Surrogate-model predictions

* 4H-SiC in P63mc, I on C's site next to vanadium (V, which isn't a vacancy) on Si's site: surrogate HSE06 hybrid DFT binding energy (positive if they attract) (I_C(+2) + vanadium_Si(0) → I_C–vanadium_Si(+2)) 2.37 eV